| Compound | Method | Remark | Young's modulus [GPa] |
|---|---|---|---|
| iron-nickel-tantalum metallic glass (67 at.% Fe, 25 at.% Ni and 8 at.% Ta) | ML-DFT-r2SCAN | a learned potential made the glass; the modulus is about 15% above a fully relaxed glass's | 147 |